| formula | space group | functional | m_h (∥ ab) [mₑ] |
|---|---|---|---|
| BiLaO3 | R3c | ML-DFT-r2SCAN | 3 |